ML estimates for known or invented materials (not simulated directly).

## Hf6Mg3Al2 in Cm
ML-r²SCAN results
plasma frequency: 2.26 eV

## Zr2Pt2GaSb in I-42d, Sn dopant on a Sb site
ML-HSE results
remark: further charges may be stable
transition level above valence band (0/-1): 0.04 eV

## Sr2Mn4Ni12Sn2O25 in Amm2
ML-r²SCAN+U results
predicted band gap: 0.89 eV

## MgCu4Sb2 (001) surface in P4/mmm
ML-GGA-PBEsol results
surface energy: 0.48 J/m2

## CrBiS3 in Pnma
ML-r²SCAN+rVV10 results
remark: without LO-TO splitting
highest zone-center phonon frequency: 358 cm-1

## C32H28N2O6S2 in P-1
ML-r²SCAN+rVV10 results
shear modulus: 5.4 GPa

## Sc20Si2Ge3O5 (10-10) surface in P-6
ML-r²SCAN results
work function: 3.34 eV

## Ca3In2P4 in Pnnm, Ca/In site exchange, charge: 0
ML-r²SCAN results
energy to exchange two nearby atoms: 1.76 eV